Estimated by a model fitted to DFT

Crystal	Symmetry	Case	Method	Remark	Result
HfZrO4	Pc	complex of a Sc atom occupying a Hf site and a missing Hf atom, an ordered alloy	ML-estimated HSE06	-	binding energy of the pair in charge state -5 -0.49 eV
corundum (Al2O3)	-	sodium replacing an aluminum atom paired with a chlorine interstitial	ML-predicted HSE06	-	binding energy of the 0 complex 1.79 eV
monoclinic HfO2	-	first-neighbour pair formed by a vacancy left by a missing Hf atom and a single N interstitial	surrogate HSE06	shallow levels aren't counted	(-1/-2) level measured from the valence band maximum 2.12 eV
cubic BN	-	first-neighbour pair formed by an interstitial O atom and the Lu_B substitutional defect	ML-HSE06	shallow levels aren't counted	E(+2/+1) − E_VBM 0.14 eV
wurtzite BeO	-	Sc_Be-Zn_Be complex	ML-HSE06	-	complex binding energy, Sc_Be(-1) + Zn_Be(-2) → Sc_Be–Zn_Be(-3) 0.47 eV
4H-SiC	-	one Zr atom in place of a host C atom paired with the Cl interstitial at nearest-neighbour distance	estimated HSE06	-	fixed-charge binding energy for Zr_C(0) + Cl_i(+1) → Zr_C–Cl_i(+1) 0.9 eV
hexagonal La2O3	-	Br on O's site next to Cd on La's site	surrogate HSE06	shallow levels aren't counted	+2/0 charge-state transition energy above the VBM 0.74 eV
quartz (SiO2)	P3221	one Cr atom in an interstitial position and N on the O sublattice side by side	ML-predicted HSE06	shallow levels aren't counted	thermodynamic 0/-1 level above the valence band 6.32 eV